amorphous 57.1SiO<sub>2</sub>·33TiO<sub>2</sub>·9.9Al<sub>2</sub>O<sub>3</sub>
functional: ML-r2SCAN+rVV10
remark: a learned potential made the glass
mass density: 2.70 g cm⁻³